Surrogate-model predictions

Calculations on the CuAl$_2$(101)/YSb(100) interface with ML-r²SCAN+rVV10 yield an ideal work of separation of 1.22 J m⁻².